Mg4NiGa2 (R-3m, rhombohedral) / ML-r2SCAN / first (lowest) plasmon energy 12.8 eV